Estimates, from a fitted model

# ML-estimated fundamental band gap [eV]; ML-estimated atomic volume [Å³/atom]; ML-estimated melting point [kelvin]
MgS₀.₀₆O₀.₉₄, 7.1 9.8 2682
Eu₃Sb₂Te₂S₄, 1.0 28 1271
MnTl4Se3, 0.9 28 852
AlAs₀.₆₈Sb₀.₃₂, 1.8 25 1599
In₅SiS₄, 1.6 25 940
Ag₂CaSe₂, 1.6 23 1400
Zn₀.₁₇Mn₀.₈₃Ga₂Se₄, 2.5 25 1270
Ta₂Zn₄O₉, 4.3 11.5 1694